{"compound": "cesium barium aluminum fluoride CsBa2Al2F11", "space_group": "I4/mmm, no. 139", "method": "ML-r²SCAN+U shifted to the HSE06 gap", "index of refraction along c at a wavelength of 589 nm": 1.45}
{"compound": "SrCoVO5H", "space_group": "P212121, no. 19", "method": "ML-r²SCAN+U shifted to the HSE06 gap", "index of refraction along c at a wavelength of 589 nm": 2.07}
{"compound": "Rh4In2SrBa2O12", "space_group": "C2/c, no. 15", "method": "ML-r²SCAN+rVV10 shifted to the HSE06 gap", "index of refraction along c at a wavelength of 589 nm": 2.51}
{"compound": "BaRaSn2Br6Cl6", "space_group": "I222", "method": "ML-r²SCAN shifted to the HSE06 gap", "index of refraction along c at a wavelength of 589 nm": 1.87}
{"compound": "cesium iridium indium oxide Cs3IrIn3O8", "space_group": "Cmme, no. 67", "method": "ML-r²SCAN shifted to the HSE06 gap", "index of refraction along c at a wavelength of 589 nm": 2.03}
{"compound": "CrMn4B12PO27", "space_group": "Pbcn, no. 60", "method": "ML-r²SCAN+U shifted to the HSE06 gap", "index of refraction along c at a wavelength of 589 nm": 1.73}
{"compound": "Sn2Te3Se10", "space_group": "I41/acd", "method": "ML-r²SCAN shifted to the HSE06 gap", "index of refraction along c at a wavelength of 589 nm": 4.31}
{"compound": "francium magnesium gallium fluoride Fr11MgGa3F22", "space_group": "P-1, no. 2", "method": "ML-r²SCAN shifted to the HSE06 gap", "index of refraction along c at a wavelength of 589 nm": 1.55}
{"compound": "thallium erbium selenide TlErSe2", "space_group": "C2/m, no. 12", "method": "ML-r²SCAN+rVV10 shifted to the HSE06 gap", "index of refraction along c at a wavelength of 589 nm": 3.05}
{"compound": "ordered Rb0.5Li0.5FeI4", "space_group": "P-3, no. 147", "method": "ML-r²SCAN+U+rVV10 shifted to the HSE06 gap", "index of refraction along c at a wavelength of 589 nm": 2.55}
{"compound": "NiMn6Na2BO18", "space_group": "P-1, no. 2", "method": "ML-r²SCAN+U+rVV10 shifted to the HSE06 gap", "index of refraction along c at a wavelength of 589 nm": 2.37}
{"compound": "sodium hafnium silver oxide Na4Hf9Ag8O24", "space_group": "Cmc21, no. 36", "method": "ML-r²SCAN+U shifted to the HSE06 gap", "index of refraction along c at a wavelength of 589 nm": 2.10}